Surrogate-model predictions

palladium (111) in contact with Mo-terminated A15-type trimolybdenum silicide (110); estimated r²SCAN+rVV10 (remark: this method has passed no lab check, and failed one on pairs that react); reversible work per unit area to separate the interface into two free surfaces 4.61 J m⁻²
magnesium (0001) in contact with zirconia (110) (polar orthorhombic hafnia type); estimated r²SCAN+rVV10 (remark: this method failed a lab check: a work of adhesion's change between two substrates); reversible work per unit area to separate the interface into two free surfaces 1.12 J m⁻²